Calculated results with some random noise added

HfO2 (Pca21), C-on-O substitution; approximate HSE06; transition level ε(−/2−) measured from the VBM: 3.02 eV
GaN, Ca-Fe pair (Ca_Ga–Fe_Ga); approximate HSE06; E_bind ((Ca_Ga–Fe_Ga)′ formed from Ca_Ga′ + Fe_Ga^×, positive means attraction): 0.15 eV
beta-Si3N4 (P63/m), P on Si's site next to a vacancy of Si; approximate HSE06 (remark: the host may rearrange around P_Si–v_Si(-1); P_Si–v_Si can rearrange into a lower defect; v_Si can rearrange into a lower defect); E_bind ((P_Si–V_Si)′ formed from P_Si^• + V_Si′′, positive means attraction): 2.04 eV
MgO, Na-Na pair (Na_Mg–Na_Mg); approximate HSE06; E_bind (neutral defects, positive means attraction): 0.22 eV
zinc-blende SiGe (F-43m), vacancy of Si next to a vacancy of Si, an ordered alloy; approximate HSE06 (remark: v_Si–v_Si(0) can rearrange into a lower defect; v_Si–v_Si can rearrange into a lower defect); E_bind (neutral defects, positive means attraction): 0.76 eV
zircon-type HfSiO4 (I41/amd), migration of the Ta interstitial, charge state +5; approximate r2SCAN; migration barrier along [0 0 1]: 1.27 eV
β-Ga2O3 (C2/m), Be-vacancy pair (Be_Ga–V_Ga); approximate HSE06 (remark: Be_Ga–v_Ga(-4) may not be converged; Be_Ga–v_Ga can rearrange into a lower defect; v_Ga can rearrange into a lower defect); E_bind ((Be_Ga–V_Ga)′′′′ formed from Be_Ga′ + V_Ga′′′, positive means attraction): -1.64 eV
Ge, Sn-vacancy pair (Sn_Ge–V_Ge); approximate HSE06; E_bind (Fermi energy at the valence band edge, positive means attraction): 1.22 eV
α-Al2O3 (R-3c), C-Y pair (C_O–Y_Al); approximate HSE06 (remark: C_O–Y_Al(-2) has rearranged away from the named sites); transition level ε(−/2−) measured from the VBM: 5.18 eV
4H-SiC (P63mc), pair made of a Mg-on-Si substitution and a vanadium-on-Si substitution; approximate HSE06; acceptor ionization energy (0/−): 0.59 eV
AlN, C-C pair (C_N–C_N); approximate HSE06; E_bind ((C_N–C_N)′ formed from C_N′ + C_N^×, positive means attraction): 0.91 eV
GeO2 (P42/mnm), W migration by the interstitial mechanism, rutile, charge +3, unpaired electrons: 1; approximate HSE06; migration barrier along [0 0 1]: 2.69 eV
Si, Ge-Sb pair (Ge_Si–Sb_Si); approximate HSE06; E_bind ((Ge_Si–Sb_Si)^• formed from Ge_Si^× + Sb_Si^•, positive means attraction): -0.04 eV
tetragonal rutile SnO2, Ca-on-Sn substitution; approximate HSE06; acceptor ionization energy (0/−): 1.14 eV
ordered ferroelectric ZrHfO4 (Pc), migration of the H interstitial, charge state +1; approximate HSE06; 2D migration barrier in the (0 1 0) plane: 1.06 eV
bixbyite Sc2O3 (Ia-3), migration of the W interstitial, charge state +6; approximate r2SCAN (remark: r2SCAN's barrier changed by -1.05 eV from the smaller supercell to the larger, so it may not be converged in the cell's size; In r2SCAN a form with the displaced host atom further from the guest, or the host further rearranged, lies up to 1.3 eV below the lowest compact form); 3D migration energy barrier Em: 2.29 eV
InP, Cd-Se pair (Cd_In–Se_P); approximate HSE06; E_bind ((Cd_In–Se_P)^× formed from Cd_In′ + Se_P^•, positive means attraction): 0.58 eV
baddeleyite (ZrO2), F-H pair (F_O–H_i); approximate HSE06; transition level ε(2+/0) measured from the VBM: 3.92 eV
TiO2 (P42/mnm), vanadium migration by the interstitial mechanism, rutile, charge +5; approximate HSE06 (remark: In r2SCAN a form with the displaced host atom further from the guest, or the host further rearranged, lies up to 0.3 eV below the lowest compact form); migration barrier along [0 0 1]: 0.78 eV
hexagonal La2O3 (P-3m1), Hf on La's site next to Si on La's site; approximate HSE06 (remark: the host may rearrange around Hf_La–Si_La(+4)); transition level ε(4+/2+) measured from the VBM: 1.01 eV
rock salt TiC (Fm-3m), diffusion of Ti-site Ni via Ti vacancies; approximate r2SCAN (remark: The search reached its limit of time before it had tried every likely hop, so a lower path is likelier than usual; The C atoms round a vacancy of Ti can bond to each other in many ways, of which a search meets only some); 3D migration energy barrier Em: 5.99 eV
bixbyite In2O3 (Ia-3), Ge on In's site next to Hf on In's site; approximate HSE06; E_bind ((Ge_In–Hf_In)^•• formed from Ge_In^• + Hf_In^•, positive means attraction): -0.36 eV
h-BN (P63/mmc), Al on B's site next to C on N's site; approximate HSE06; E_bind ((Al_B–C_N)^• formed from Al_B^× + C_N^•, positive means attraction): 0.83 eV
alpha-quartz SiO2 (P3221), S on O's site next to interstitial K; approximate HSE06 (remark: the host may rearrange around S_O–K_i(0)); E_bind (neutral defects, positive means attraction): 0.64 eV